# A fitted model's guesses for real and hypothetical materials (not first-principles results)

Task: estimate the ML-HSE06 with spin–orbit coupling result for the junction between InGaAs (In fraction 0.25) and InGaP (In fraction 0.75) (substrate: InP(001)) (remark: this method failed a lab check).
Answer: hole barrier from the first layer into the second 0.4 eV

Task: estimate the ML-HSE06 with spin–orbit coupling result for the junction between In₀.₁₂₅Al₀.₁₈₇₅Ga₀.₆₈₇₅Sb and Cd₀.₀₆₂₅Mg₀.₉₃₇₅S₀.₈₁₂₅Se₀.₁₈₇₅ (substrate: InAs(001)) (remark: this method failed a lab check).
Answer: hole barrier from the first layer into the second 2.4 eV

Task: estimate the ML-HSE06 with spin–orbit coupling result for the junction between AlAs and In₀.₂₅Al₀.₇₅As₀.₃₁₂₅P₀.₆₈₇₅ (substrate: In₀.₁₂₅Ga₀.₈₇₅As(110)) (remark: this method failed a lab check).
Answer: hole barrier from the first layer into the second 0.1 eV

Q: What does ML-HSE06 with spin–orbit coupling give for the junction between GeSn (Sn fraction 0.125) and GeSn (Sn fraction 0.03125) (substrate: Ge(110)) (remark: this method failed a lab check)?
A: The hole barrier from the first layer into the second is 0.2 eV.

Task: estimate the ML-HSE06 with spin–orbit coupling result for In0.5625Al0.4375P/GaAs on GaP(001) (remark: this method failed a lab check).
Answer: hole barrier from the first layer into the second -0.7 eV

Task: estimate the ML-HSE06 with spin–orbit coupling result for the junction between AlGaAs (Al fraction 0.25) and InGaAs (In fraction 0.125) (substrate: GaP(110)) (remark: this method failed a lab check).
Answer: hole barrier from the first layer into the second -0.2 eV

Q: What does ML-HSE06 with spin–orbit coupling give for the junction between In₀.₁₈₇₅Ga₀.₈₁₂₅As₀.₅₆₂₅P₀.₄₃₇₅ and AlAsP (P fraction 0.5) (substrate: GaAs(001)) (remark: this method failed a lab check)?
A: The hole barrier from the first layer into the second is 0.6 eV.

Q: What does ML-HSE06 with spin–orbit coupling give for the junction between Si and SiGe (Ge fraction 0.28125) (substrate: In₀.₂₅Ga₀.₇₅As(001)) (remark: this method failed a lab check)?
A: The hole barrier from the first layer into the second is -0.1 eV.